Q: What does an ML model of a dielectric-dependent hybrid with spin–orbit coupling give for the Ba0.5Sr0.5HfO3/PbSn0.75Ti0.25O3 interface (substrate: Ba0.5Sr0.5TiO3(001)) (remark: this method failed a lab check)?
A: The hole barrier from the first layer into the second is -1.02 eV.

Q: What does ML-r2SCAN+rVV10 with HSE06 band edges give for Fm-3m CoSi2(111) on Fm-3m NaH(100), fit 2 (remark: this method failed a lab check)?
A: The electron barrier is 2.09 eV.